Estimates for ideal, clean interfaces

At the ML-predicted r²SCAN+rVV10 level, the Pt(111)–B-ended ScB$_2$(11$\bar{2}$1) interface (remark: this method has passed no lab check, and failed one on pairs that react) shows a work of separation of 4.99 J/m².